Learned estimates of DFT results for real and hypothetical materials.

[ML-DFT-r2SCAN] C13H14ClN3O2 in #4: vibrational free energy (600 K) = 141 meV/atom
[ML-r2SCAN+rVV10] CuBr2 in C2/m: vibrational free energy (600 K) = -216 meV/atom
[ML-r2SCAN+rVV10] Sb10Te3 in R-3m: vibrational free energy (600 K) = -244 meV/atom
[ML-r2SCAN+U] CaZnO4 in #160: vibrational free energy (600 K) = -63 meV/atom
[ML-DFT-r2SCAN] La5Hf2Sc3Sn10 in #166: vibrational free energy (600 K) = -213 meV/atom
[ML-DFT-r2SCAN] ordered W0.75Mo0.25S2 in #187: vibrational free energy (600 K) = -72 meV/atom
[ML-DFT-r2SCAN] Mg2GaNbO6 in #146: vibrational free energy (600 K) = -25 meV/atom
[ML-DFT-r2SCAN] Fe3TcO8 in C2: vibrational free energy (600 K) = -41 meV/atom
[ML-DFT-r2SCAN] Zr3Ga2N in #213: vibrational free energy (600 K) = -121 meV/atom
[ML-DFT-r2SCAN] MgRuVO6 in #102: vibrational free energy (600 K) = -22 meV/atom
[ML-DFT-r2SCAN] SrZn2 in #74: vibrational free energy (600 K) = -223 meV/atom
[ML-DFT-r2SCAN] YSb2B2 in #147: vibrational free energy (600 K) = -95 meV/atom
[ML-r2SCAN+U] Mn2Ca3O8 in C2/m: vibrational free energy (600 K) = -49 meV/atom
[ML-r2SCAN+rVV10] Zn3CaTe4 in #65: vibrational free energy (600 K) = -223 meV/atom
[ML-r2SCAN+rVV10] NpF3 in #166: vibrational free energy (600 K) = -112 meV/atom
[ML-DFT-r2SCAN] Ba7Nb6AlO17 in #146: vibrational free energy (600 K) = -80 meV/atom
[ML-DFT-r2SCAN] Rb2Sr2AcSnF16 in #8: vibrational free energy (600 K) = -137 meV/atom
[ML-r2SCAN+rVV10] CaCeAs2 in #166: vibrational free energy (600 K) = -172 meV/atom
[ML-DFT-r2SCAN] Zr2Zn in #194: vibrational free energy (600 K) = -185 meV/atom
[ML-DFT-r2SCAN] rippite (KNbSi2O7): vibrational free energy (600 K) = -23 meV/atom
[ML-DFT-r2SCAN] YTaSi2O8 in #119: vibrational free energy (600 K) = -1 meV/atom
[ML-DFT-r2SCAN] Mg2FeB9As4O24 in #2: vibrational free energy (600 K) = 20 meV/atom
[ML-DFT-r2SCAN] SrRuO4 in #88: vibrational free energy (600 K) = -83 meV/atom
[ML-r2SCAN+U+rVV10] PtF4 in #1: vibrational free energy (600 K) = -74 meV/atom
[ML-DFT-r2SCAN] Na3RuH7 in P42/mnm: vibrational free energy (600 K) = 48 meV/atom
[ML-DFT-r2SCAN] LiPoTeH3O6 in #7: vibrational free energy (600 K) = 22 meV/atom
[ML-DFT-r2SCAN] Tb3Mo2WO12F3 in Pc: vibrational free energy (600 K) = -59 meV/atom
[ML-DFT-r2SCAN] Li2Cr3HfSe8 in R-3m: vibrational free energy (600 K) = -153 meV/atom
[ML-DFT-r2SCAN] Ba2Sr2BeO5 in C2/m: vibrational free energy (600 K) = -98 meV/atom
[ML-DFT-r2SCAN] Cr2HfS4 in C2/m: vibrational free energy (600 K) = -119 meV/atom
[ML-r2SCAN+rVV10] Cs4ZnSb2 in #166: vibrational free energy (600 K) = -309 meV/atom
[ML-r2SCAN+rVV10] Cs2CuP in #63: vibrational free energy (600 K) = -245 meV/atom